Estimates, from a fitted model

Columns: ML-estimated band gap [eV]; ML-estimated bulk modulus K [GPa]; ML-estimated static dielectric constant; ML-estimated Debye temperature [K]
Li2TiP2S8, 1.63 23.8 12.0 280
GdHo4SbS9, 1.85 74 21.9 270
As0.3P0.7, 0.18 29.3 14.5 270
LiTa3(TeO6)2, 4.11 82 33.8 340
CaBa1.5Sr1.5Ir4O12, 0.15 152 18.2 340
CoP3S6, 1.94 24.6 9.7 250
Li4As3Ru3O14, 1.55 90 9.0 450
YTlSe2 (space group R-3m), 1.56 42.1 22.6 190
K2NaLaBr6, 5.15 15.1 7.1 150
BiLiSe2, 0.21 40.4 85 200
K3N2, 0.77 21.5 8.9 230
GdLi0.06Cu2.94S3, 1.71 76 15.4 280
CsBiSeS (space group R-3m), 1.08 31.8 41.1 170
Sb0.5Y0.5O2, 4.29 158 13.3 470
Pb0.63Sr0.37Se, 1.33 45.5 48.9 190
Li3Sr0.75Ca0.25MnN3, 1.19 76 14.4 520
BaCa2(SeO4)3, 4.91 56 9.2 350
RbCuBr3, 1.73 15.2 7.8 140
CsZnBiSe3, 1.45 20.5 15.6 150
NaFe2SbO5, 1.78 134 15.3 480
LiEuSe2 (space group I-42d), 1.57 48.2 13.3 220
Rb2HgNb2Se11, 1.47 20.3 13.6 160
AlHS, 3.97 21.4 6.9 350
Lu2Si0.94Ti0.06O5, 5.44 130 11.2 410